ML-DFT (r2SCAN) gives ternary skutterudite Co₂Ge₃Se₃ a lattice contribution to the thermal conductivity at 300 K (directional average, single isotope per element, r2SCAN + BTE) of 10.2 W/(m·K).

ML-r²SCAN+rVV10 gives CuAu(001) deposited on CrN(100) (remark: this method failed a lab check) a work of separation W_sep of 2.45 J m-2.

ML-r²SCAN+D4 predicts that CaBi₂O₅ (calcium bismuth oxide) (C2/c) has a heat of formation of -1.65 eV per atom.

ML-r²SCAN+rVV10 with HSE06 band edges gives a native Se interstitial (Seᵢ) in Na₂Pd₃Se₄ (sodium palladium selenide) (Fddd) (under the most favorable growth conditions for the defect) (remark: further charges may be stable) a defect formation energy at mid-gap of 1.09 eV.

ML-r²SCAN+rVV10 gives amorphous 47.3La₂O₃·35.1SiO₂·12.2HfO₂·5.3Al₂O₃ (remark: a learned potential made the glass) an energy of formation from the elements of -3.59 eV per atom.

ML-DFT (r2SCAN) gives Y₅Al₄ intermetallic (I4/mmm) an estimated electronic band gap of 0.00 eV.

ML-DFT (r2SCAN) predicts that Zr15Zn12Co2Os6F3 (P3m1) has a heat of formation of -0.71 eV per atom.

ML-DFT (r2SCAN) predicts that a neutral W vacancy in Th7W3 (P63mc) (W-rich) has an E_form of 1.43 eV.

ML-DFT (r2SCAN) gives the (11-20) surface of Nb2AuC (R3m) a surface energy σ of 2.15 J m-2.

ML-DFT (r2SCAN) gives a Be₂SiGeN₄(101) slab (I4̄2d) (from the bulk band edges) an ionization energy of 7.01 eV.

ML-r²SCAN with HSE06 band edges predicts that HfIr3 on BeTe(001) (remark: this method failed a lab check) has a φBn of 1.98 eV.

ML-r²SCAN+rVV10 predicts that Mn and Ni on each other's sites in Mn4Cu3NiSe8 (P1) (charge: 0) has a defect formation energy E_form of a closely spaced antisite pair of 0.05 eV.

ML-r²SCAN+rVV10 predicts that Au₃Ga₂Te₄ (gold gallium telluride) (C2/c) has an incompressibility of 37.1 GPa.

ML-hybrid DFT (HSE06) predicts that a ZnPt(CN)₄(001) slab (P4₂/mcm) (from the bulk band edges) has an ionization energy of 8.72 eV.

ML-DFT (r2SCAN) gives NaHgB₃O₆ (P1) an effective mass of electrons of 0.90 m_e.

ML-DFT (r2SCAN) gives W₆₂Mo₃₀B₈ metallic glass (remark: a learned potential made the glass; the modulus is about 15% above a fully relaxed glass's) an elastic modulus of 221 GPa.

ML-DFT (r2SCAN) predicts that Ca₇Al₄Ge₆ (calcium aluminum germanide) (Amm2) has an incompressibility of 52 GPa.

an ML model of a dielectric-dependent hybrid + spin-orbit coupling predicts that the interface of β-(Al₀.₂₅Ga₀.₇₅)₂O₃ with β-Al₀.₇₅In₀.₂₅GaO₃, (001) orientation, at the in-plane lattice constant of β-Al₀.₂₅Ga₁.₇₅O₃ (remark: this method failed a lab check) has a ΔEc (second layer relative to the first layer) of 0.04 eV.

ML-DFT (r2SCAN) predicts that the (105) surface of W5Be4B4 (I4/mmm) has a surface energy σ of 3.07 J m-2.

ML-r²SCAN+rVV10 predicts that PtGe₂(010) deposited on Si(110), lattice match 3 (remark: this method failed a lab check) has a work of separation W_sep of 2.30 J m-2.

ML-r²SCAN+rVV10 with HSE06 band edges gives Pm-3m YB6(110) on Pnma Sr3SiO(100) (remark: this method failed a lab check) a φBn of 0.69 eV.

ML-r²SCAN+rVV10 predicts that Na₂LiGdI₆ (sodium lithium gadolinium iodide) (C2) has a mh of 1.64 m_e.

ML-DFT (r2SCAN) predicts that BaGa2As2 (I4/mmm) has a plasma frequency ωp of 3.50 eV.

ML-DFT (r2SCAN) gives Ag₂Zn₃Ga₃ intermetallic (C2/m) a G of 19.6 GPa.

ML-DD-RSH-CAM predicts that Al-site Ni (NiAl) in CuAu-ordered CuAlS₂ (remark: further charges may be stable) has a trap level Et − Ev (0/1+) of 0.07 eV.

ML-hybrid DFT (HSE06) predicts that SrGe3IrPb6O19 (Cc) has an estimated electronic band gap of 1.06 eV.

ML-r²SCAN+rVV10 gives monolayer HfS2 on Al(100) a rigid work of separation of 0.39 J m-2.

ML-r²SCAN+rVV10 gives RbLa₇In₇Sb₁₈Au₃₂ (P2₁/m) a plasma frequency ωp of 2.53 eV.

ML-r²SCAN+rVV10 predicts that Pt₃Sn(111) deposited on KBr(001) (remark: this method failed a lab check) has a work of separation W_sep of 0.45 J m-2.

ML-r²SCAN+rVV10 predicts that In(001)/ML WSSe (Se side down) has a rigid work of separation of 0.38 J m-2.

ML-r²SCAN+rVV10 with HSE06 band edges gives CaPtF₆(112̄0)/WS₂(0001) a ΔEv (film relative to the substrate) of -3.67 eV.

ML-DFT (r2SCAN) predicts that Sn₄₄Ga₁₈Si₃₈ metallic glass (remark: a learned potential made the glass) has a static dielectric constant ε0 of 21.9.